# Output of a DFT surrogate for real and hypothetical materials

Crystal; Space group; Case; Method; Remark; Result
Pt4Cu5Al; P-1; -; ML-DFT-r2SCAN; -; shear modulus μ 66 GPa
LaAl₀.₇₅Y₀.₂₅O₃/KSbO₃ heterojunction, strained to NdGaO₃ (001); -; -; an ML model of a dielectric-dependent hybrid + spin-orbit coupling; this method failed a lab check; conduction-band offset (second layer minus the first layer) -4.04 eV
Ba₂ZnSi₂O₇; C2/c; P substitutional on Si (P_Si); ML-r2SCAN with HSE06 band edges; further charges may be stable; (0/-1) charge transition level above the VBM 5.15 eV
(Ti,Ra)O_x-inserted amorphous SiO₂/HfO₂ (inserted cations: 75% Ti, 25% Ra); -; -; ML-DFT-r2SCAN; "a learned potential made the glass; this method failed a lab check; the HfO2 is largely crystalline"; threshold-voltage change (ΔV_TH) -0.479 V
glassy Si₀.₉₄Sr₀.₀₆Ox; -; -; ML-r2SCAN with HSE06's shift; "a learned potential made the glass; this method failed a lab check"; predicted optical gap E_opt from Tauc extrapolation 7.28 eV
Ta₂MoTe₆; Cm; -; ML-r2SCAN+rVV10; -; plasma frequency ω_p 1.45 eV
glassy Ta₀.₆₉Nb₀.₂₅W₀.₀₆O₂.₅₃; -; -; ML-r2SCAN+rVV10; a learned potential made the glass; energy of formation -2.93 eV atom⁻¹
SrVO₃F; Pnma; 300 K; ML-DFT-r2SCAN; -; k_L (no isotope scattering) 2.79 W m-1 K-1
Ca2AlSbO6; P21/c; Ca on Al's site, in the growth that favours it most; ML-r2SCAN with HSE06 band edges; further charges may be stable; defect formation energy with E_F halfway between the VBM and CBM 1.66 eV
glassy Nb₀.₇₆Ti₀.₁₁Hf₀.₀₉Zr₀.₀₄Ox; -; -; ML-DFT-r2SCAN; a learned potential made the glass; total dielectric constant (electronic + ionic) 23.6
ICl₂; P1; -; ML-r2SCAN+rVV10; without LO-TO splitting; top zone-centre optical mode 311 cm^-1
glassy Ta₀.₆₄Zr₀.₂₂Al₀.₀₈Si₀.₀₆O₂.₂₈; -; -; ML-r2SCAN+rVV10; a learned potential made the glass; energy of formation -3.16 eV atom⁻¹